Formula; Symmetry; Functional; Plasma frequency [eV]
Sr3Co10Ge4Pd8Au2; No. 129; ML-r²SCAN; 3.12
Ag2ZnFeO4; P2/m; ML-r2SCAN+U; 1.58
Pt3Co2Tl4; No. 12; ML-r²SCAN; 3.39
Mn2Ga3CuGe3; C2; ML-r²SCAN; 3.12